## Sc2ZrPt4Sb4 (space group I-42m)
ML-r²SCAN results
maximum longitudinal piezoelectric modulus e: 0.05 C/m²

## Au₂SrGeSe₂S₂ (space group C2, monoclinic)
ML-r²SCAN+rVV10 and r²SCAN results
maximum longitudinal piezoelectric modulus e: 0.49 C/m²

## KMgP3O9 (space group P-6c2)
ML-r²SCAN results
maximum longitudinal piezoelectric modulus e: 0.06 C/m²

## V₆ScLaH₁₂O₂₄ (space group Pca2₁, orthorhombic)
ML-r²SCAN results
maximum longitudinal piezoelectric modulus e: 0.36 C/m²